Values estimated by a neural network for real and hypothetical materials (not calculations).

aluminum bismuth scandium oxide glass (Al0.45Bi0.44Sc0.11O1.5) was studied in ML-r2SCAN+rVV10 (remark: a learned potential made the glass), where its density equals 6.22 g/cm³. Within ML-r2SCAN+rVV10, In-Ge-Hf glass (22 at.% Ge and 18 at.% Hf, balance In) (remark: a learned potential made the glass) is found to have a density of 8.19 g/cm³. Within ML-r2SCAN+rVV10, SiMgAlBON glass (18.6 at.% Si, 13.4 at.% Mg, 6.5 at.% Al, 4.8 at.% B, 35.2 at.% O and 21.6 at.% N) (remark: a learned potential made the glass) is found to have a density of 2.79 g/cm³. titanium hafnium phosphorus silicon oxide glass (Hf/(Ti+Hf+P+Si) = 0.17, P/(Ti+Hf+P+Si) = 0.15, Si/(Ti+Hf+P+Si) = 0.06) was studied in ML-r2SCAN+rVV10 (remark: a learned potential made the glass), where its density equals 4.44 g/cm³. zirconium niobium titanium oxide glass (Nb/(Zr+Nb+Ti) = 0.34, Ti/(Zr+Nb+Ti) = 0.29) was studied in ML-r2SCAN+rVV10 (remark: a learned potential made the glass), where its density equals 4.76 g/cm³. tantalum lanthanum silicon oxide glass (La/(Ta+La+Si) = 0.19, Si/(Ta+La+Si) = 0.06) was studied in ML-r2SCAN+rVV10 (remark: a learned potential made the glass), where its density equals 7.15 g/cm³. Within ML-r2SCAN+rVV10, niobium lithium oxide glass (Li/(Nb+Li) = 0.47) (remark: a learned potential made the glass) is found to have a density of 4.07 g/cm³. amorphous Ga42Se39S19 was studied in ML-r2SCAN+rVV10 (remark: a learned potential made the glass), where its density equals 4.41 g/cm³.